Cs2Te5 [C2/m]
functional: ML-r²SCAN
heat of formation: -0.7 eV per atom

MnCd3Te4 [P-43m]
functional: ML-HSEsol
heat of formation: -0.6 eV per atom

LaIrAl4 [P4/nbm]
functional: ML-r²SCAN
heat of formation: -0.7 eV per atom

Ga6Be3Ca12Si2O28 [Cm]
functional: ML-r2SCAN+U+rVV10
heat of formation: -3.0 eV per atom

Nd5Cu3Se8 [R-3m]
functional: ML-r²SCAN
heat of formation: -1.6 eV per atom

Ga23Ge2Sb12P11 [P3m1]
functional: ML-HSE06
heat of formation: -0.3 eV per atom

V2PdY [Amm2]
functional: ML-r²SCAN
heat of formation: -0.2 eV per atom

Co2PtIr [P4mm]
functional: ML-r²SCAN
heat of formation: 0.0 eV per atom

V5CaS7 [P2_1]
functional: ML-r2SCAN+U
heat of formation: -1.4 eV per atom

LiAgInF5 [C2/c]
functional: ML-r2SCAN+rVV10
heat of formation: -2.5 eV per atom

Pb2CaSr5O8 [I-42m]
functional: ML-r²SCAN
heat of formation: -2.5 eV per atom

RbCa2BiSe4 [I-42m]
functional: ML-r2SCAN+rVV10
heat of formation: -1.5 eV per atom

Ag2SiCl6 [P-3m1]
functional: ML-r2SCAN+rVV10
heat of formation: -1.0 eV per atom

Pt2CaSrP2 [P-3m1]
functional: ML-r2SCAN+rVV10
heat of formation: -1.2 eV per atom

C30H24N10O2 [P-1]
functional: ML-r2SCAN+rVV10
heat of formation: 0.0 eV per atom

CsY2Zr2N5 [P63/mmc]
functional: ML-r²SCAN
heat of formation: -1.6 eV per atom